1. (Gd,Ti)O$_x$-inserted amorphous SiO$_2$/HfO$_2$ (inserted cations: 75% Gd, 25% Ti): ML-DFT (r2SCAN) (remark: a learned potential made the glass; this method failed a lab check; the HfO2 is largely crystalline) threshold shift -0.322 V
2. hexagonal PtRu$_3$Mo$_6$N$_2$ (space group #187): ML-DFT (r2SCAN) shear modulus 157 GPa